Machine-learning estimates, not calculations

{"formula": "4H-SiC", "case": "C on Si's site next to Sb on Si's site", "xc": "ML-HSE06", "binding energy at E_F = the conduction band's bottom [eV]": 0.21}
{"formula": "monoclinic HfO2", "sg": "P21/c", "case": "complex of a single Be interstitial and a single F atom replacing O at nearest-neighbour separation", "xc": "ML-HSE06", "pair binding energy at total charge -3 [eV]": 0.99}
{"formula": "c-Si", "case": "Sb on Si's site next to Zn on Si's site", "xc": "estimated HSE06", "binding energy (positive if they attract) (Fermi level at mid-gap) [eV]": 1.14}
{"formula": "alpha-GaN", "case": "substitutional Ta on the Ga site next to a vacant N site", "xc": "surrogate HSE06", "binding energy (positive if they attract) (Fermi level at mid-gap) [eV]": -0.78}
{"formula": "bixbyite In2O3", "case": "substitutional P on the In sublattice beside substitutional Mn on the In sublattice", "xc": "ML-HSE06", "complex binding energy, Mn_In(0) + P_In(+2) → Mn_In–P_In(+2) [eV]": 0.41}
{"formula": "zinc-blende GaAs", "case": "iron replacing a gallium atom paired with magnesium in place of one gallium atom", "xc": "ML-estimated HSE06", "binding energy (positive if they attract) (Fe_Ga(-1) + Mg_Ga(-1) → Fe_Ga–Mg_Ga(-2)) [eV]": -0.27}
{"formula": "wurtzite AlN", "case": "1NN complex of Mo on the Al sublattice with Zr occupying one Al site", "xc": "ML-estimated HSE06", "binding energy (positive if they attract) (Mo_Al(+3) + Zr_Al(+1) → Mo_Al–Zr_Al(+4)) [eV]": -1.61}
{"formula": "β-Ga2O3", "case": "Mo at a site normally held by Ga with one As atom in place of a host O atom as its nearest neighbour", "xc": "ML-predicted HSE06", "binding energy (positive if they attract) (As_O(+2) + Mo_Ga(+2) → As_O–Mo_Ga(+4)) [eV]": -0.48}